Estimates for ideal, clean interfaces

Within ML-r2SCAN+rVV10, R-3m CuCrO2(1-102) on P3121 Te(10-10) is found to have an ideal work of separation (W_sep) of 0.6 J/m2.
Within ML-r2SCAN+rVV10, SrS2(112) [I4/mcm]/Bi2O2Se(103) [I4/mmm] is found to have an ideal work of separation (W_sep) of 0.8 J/m2.